β-Al0.75Ga1.25O3/β-Al0.25In0.25Ga1.5O3 on β-AlGaO3(010) | an ML model of a dielectric-dependent hybrid with spin–orbit coupling (remark: this method failed a lab check) | barrier height for holes going from the first layer to the second layer -0.04 eV
RhNb9N20 (space group P-1) | ML-r2SCAN+rVV10 | formation energy -0.75 eV/atom
InGaSb (43.75% In)–Al0.375Ga0.625As0.375Sb0.625 heterointerface on a (001) In0.1875Al0.8125As substrate | ML-HSE06 with spin–orbit coupling (remark: this method failed a lab check) | barrier height for electrons going from the first layer to the second layer 0.40 eV
Cu2HgS4Sn (space group I-42m), Li substituting for Hg (LiHg) | ML-HSE (remark: further charges may be stable) | transition level ε(−1/0) measured from the VBM 0.03 eV